| formula | method | remark | electron barrier height [eV] |
|---|---|---|---|
| VNi2 on GaSb(001) | ML-r²SCAN with HSE06 band edges | this method failed a lab check | 0.42 |
| ScB2 on H-terminated diamond(001) | ML-r²SCAN with HSE06 band edges | this method failed a lab check | 4.79 |
| O-terminated diamond(100)/TaRh3 interface | ML-r²SCAN with HSE06 band edges | this method failed a lab check | 3.25 |
| ZnO(10-10)/Zr3Ga2 interface | ML-r²SCAN with HSE06 band edges | this method failed a lab check | -0.26 |
| IrTe2 on Si(110), with segregated Sr | ML-r²SCAN with HSE06 band edges | this method failed a lab check | 0.57 |
| Ge(110)/Nb3Te interface | ML-r²SCAN with HSE06 band edges | this method failed a lab check | 0.60 |
| Ge(110)/Cr3Ga interface | ML-r²SCAN with HSE06 band edges | this method failed a lab check | 0.50 |
| RhSn2 on O-terminated diamond(110) | ML-r²SCAN with HSE06 band edges | this method failed a lab check | 3.82 |
| Ge(110)/HfPt3 interface | ML-r²SCAN with HSE06 band edges | this method failed a lab check | 0.55 |
| Ga2AsSb(001)/V2C interface | ML-r²SCAN with HSE06 band edges | this method failed a lab check | 0.11 |
| Nb3Ir on Si(001), with segregated In | ML-r²SCAN with HSE06 band edges | this method failed a lab check | 0.44 |
| Ge(111)/CuS2 interface | ML-r²SCAN with HSE06 band edges | this method failed a lab check | 0.38 |
| AlAs(001)/TiZn2 interface | ML-r²SCAN with HSE06 band edges | this method failed a lab check | 0.82 |
| GaN(10-10)/Nb3Te interface | ML-r²SCAN with HSE06 band edges | this method failed a lab check | 0.84 |
| InAlAs2(001)/AuGa interface | ML-r²SCAN with HSE06 band edges | this method failed a lab check | 0.68 |
| β-Ga2O3(100)/TiC interface | ML-r²SCAN with HSE06 band edges | this method failed a lab check | -0.01 |
| LuB2 on H-terminated diamond(110) | ML-r²SCAN with HSE06 band edges | this method failed a lab check | 4.81 |
| GaP(110)/BePd interface | ML-r²SCAN with HSE06 band edges | this method failed a lab check | 1.24 |
| MoNi4 on 6H-SiC(0001) | ML-r²SCAN with HSE06 band edges | this method failed a lab check | 1.31 |
| Nb3Pt on ZnO(000-1) | ML-r²SCAN with HSE06 band edges | this method failed a lab check | 0.20 |
| 6H-SiC(0001)/Er5Ga3 interface | ML-r²SCAN with HSE06 band edges | this method failed a lab check; 4f levels left out | 0.87 |
| Si(111)/IrSn interface, with interfacial Te | ML-r²SCAN with HSE06 band edges | this method failed a lab check | 0.45 |
| Si(110)/HfRh3 interface, with interfacial C | ML-r²SCAN with HSE06 band edges | this method failed a lab check | 0.65 |
| SiGe(100)/ScNiSi interface | ML-r²SCAN with HSE06 band edges | this method failed a lab check | 0.44 |
| AlN(0001)/Zr2Ag interface | ML-r²SCAN with HSE06 band edges | this method failed a lab check | 2.80 |
| 4H-SiC(0001)/PtSi interface | ML-r²SCAN with HSE06 band edges | this method failed a lab check | 1.83 |
| InAlP2(001)/Ru2Si interface | ML-r²SCAN with HSE06 band edges | this method failed a lab check | 1.10 |
| ZnO(10-10)/Ti3Pt interface | ML-r²SCAN with HSE06 band edges | this method failed a lab check | -0.24 |
| β-Ga2O3(100)/YIr interface | ML-r²SCAN with HSE06 band edges | this method failed a lab check | 0.10 |
| 6H-SiC(000-1)/Hf2Ga3 interface | ML-r²SCAN with HSE06 band edges | this method failed a lab check | 1.10 |
| AlP(001)/VPt3 interface | ML-r²SCAN with HSE06 band edges | this method failed a lab check | 0.82 |
| diamond(110)/TiCu interface | ML-r²SCAN with HSE06 band edges | this method failed a lab check | 4.34 |